Calculated results with some random noise added

crystal & case & method & remark & result \\
\hline
AlN & N_i & approximate HSE06 & - & donor ionization energy (+1/0) 3.59 eV \\
cuprite Cu2O & H_i diffusion, q=-1 & approximate r2SCAN & The lowest form's or the saddle's largest moves, in the smaller cell and then in HSE06, add up to over 0.8 Å, so HSE06's value is less sure & three-dimensional migration energy 0.62 eV \\